{"compound": "Nb3W", "space_group": "Immm", "method": "ML-r2SCAN", "transverse elastic wave velocity vt [km/s]": 1.9}
{"compound": "K2CeSi3O9", "space_group": "P63/m", "method": "ML-r2SCAN", "transverse elastic wave velocity vt [km/s]": 3.0}
{"compound": "Ni2AuSb", "space_group": "F-43m", "method": "ML-r2SCAN", "transverse elastic wave velocity vt [km/s]": 1.3}
{"compound": "LaGd3Pt8", "space_group": "R3m", "method": "ML-r2SCAN", "transverse elastic wave velocity vt [km/s]": 2.1}
{"compound": "PdInSe4", "space_group": "C2/m", "method": "ML-r2SCAN+rVV10", "transverse elastic wave velocity vt [km/s]": 1.6}
{"compound": "ordered CuTe0.25Se0.5S0.25", "space_group": "I-4", "method": "ML-r2SCAN", "transverse elastic wave velocity vt [km/s]": 1.5}
{"compound": "ScRuRh", "space_group": "I4/mmm", "method": "ML-r2SCAN", "transverse elastic wave velocity vt [km/s]": 2.9}
{"compound": "HfRhIrSn", "space_group": "I-4m2", "method": "ML-r2SCAN", "transverse elastic wave velocity vt [km/s]": 2.4}
{"compound": "La4Pt2O", "space_group": "I4/mmm", "method": "ML-r2SCAN", "transverse elastic wave velocity vt [km/s]": 1.6}
{"compound": "ScTi2AlP", "space_group": "P4/mmm", "method": "ML-r2SCAN", "transverse elastic wave velocity vt [km/s]": 3.9}
{"compound": "Tc2Os3C", "space_group": "P-3m1", "method": "ML-r2SCAN", "transverse elastic wave velocity vt [km/s]": 3.8}
{"compound": "AgNiAu4", "space_group": "P2/m", "method": "ML-r2SCAN+rVV10", "transverse elastic wave velocity vt [km/s]": 1.3}
{"compound": "Sc2RhIrGa4", "space_group": "Amm2", "method": "ML-r2SCAN", "transverse elastic wave velocity vt [km/s]": 2.1}
{"compound": "Ca4RuIn", "space_group": "C2/m", "method": "ML-r2SCAN", "transverse elastic wave velocity vt [km/s]": 2.1}
{"compound": "Mg2Ni3S8", "space_group": "C2/m", "method": "ML-r2SCAN+U", "transverse elastic wave velocity vt [km/s]": 3.0}
{"compound": "ThSn", "space_group": "Pnma", "method": "ML-r2SCAN", "transverse elastic wave velocity vt [km/s]": 1.8}
{"compound": "CaNd2Ag3In3", "space_group": "Amm2", "method": "ML-r2SCAN", "transverse elastic wave velocity vt [km/s]": 1.8}
{"compound": "Y3RuRh2", "space_group": "P4/mmm", "method": "ML-r2SCAN", "transverse elastic wave velocity vt [km/s]": 2.4}
{"compound": "Ca2PaHgF11", "space_group": "P1", "method": "ML-r2SCAN", "transverse elastic wave velocity vt [km/s]": 2.0}
{"compound": "Na3Sc2RhO6", "space_group": "C2/m", "method": "ML-r2SCAN", "transverse elastic wave velocity vt [km/s]": 4.1}
{"compound": "Nd5As2O10Br", "space_group": "C2/m", "method": "ML-r2SCAN", "transverse elastic wave velocity vt [km/s]": 2.5}
{"compound": "Ca3Sn2O", "space_group": "Cmcm", "method": "ML-r2SCAN+rVV10", "transverse elastic wave velocity vt [km/s]": 2.7}
{"compound": "LaIr2NiSn", "space_group": "P4/nmm", "method": "ML-r2SCAN", "transverse elastic wave velocity vt [km/s]": 2.0}
{"compound": "Eu2S2Te", "space_group": "I4/mmm", "method": "ML-r2SCAN", "transverse elastic wave velocity vt [km/s]": 1.9}